# Surrogate-model predictions for materials that may not exist (not first-principles results)

Crystal, Symmetry, Case, Theory, Remark, Result
Ti2MoN4, C2/m, -, ML-DFT-r2SCAN, -, electrical resistivity at 300 K 85 μΩ-cm
LiBiS2, P3121, -, ML-DFT-r2SCAN, -, high-frequency dielectric constant ε∞ (r2SCAN) 9.2
TiSi₂(111) (Fddd)/half-Heusler NbFeSb(110) contact, -, -, ML-r²SCAN+rVV10 with HSE06 band edges, this method failed a lab check, Schottky barrier to the conduction band 0.40 eV
NbCo₂Te₂ in bilayer form, -, -, ML-r²SCAN+rVV10, this method failed a lab check, energy per unit area required to separate the layers 0.379 J m-2
Ca₂SrTeO₆(101̄1) surface, #148, -, ML-DFT-r2SCAN, -, surface energy 1.10 J m-2
cubic Li₂S(110)/AuCu3-type TmIn₃(111), -, -, ML-r²SCAN+rVV10, this method failed a lab check, work per unit area to separate the interface into two free surfaces 0.79 J m-2
R-3m B6P(10-11) on Pca21 ZrO2(110), -, -, ML-r²SCAN+rVV10, this method failed a lab check, work per unit area to separate the interface into two free surfaces 2.07 J m-2
amorphous InSnGaOx (In:Sn:Ga = 38:34:28), -, -, ML-r²SCAN+rVV10, a learned potential made the glass, Young's modulus E 118 GPa
RhPb/InP(110), -, -, ML-r²SCAN with HSE06 band edges, this method failed a lab check, Schottky barrier to the conduction band 0.39 eV
BaZnAsF, P4/nmm, As on F's site, ML-r²SCAN with HSE06 band edges, further charges may be stable, donor level (+1/0) above Ev 0.46 eV
Tl2Pd3AuGa4, P-4m2, -, ML-DFT-r2SCAN, -, G 15.3 GPa
scandium aluminum oxide Sc₃AlO, #63, -, ML-DFT-r2SCAN, -, K0 104 GPa